Surrogate-model predictions

crystal, symmetry, case, theory, charge-conserving binding energy for Ca_Ga(-1) + Cr_i(+1) → Ca_Ga–Cr_i(0) [eV]
wurtzite GaN, P63mc, nearest-neighbour configuration of Ca on the Ga sublattice and interstitial Cr, ML-HSE06, 0.91